Surrogate-model predictions

{"compound": "BiVO4(010) (C2/c)/WO3(001) (P4/nmm)", "method": "surrogate r²SCAN+rVV10", "ideal work of separation [J m-2]": 0.5}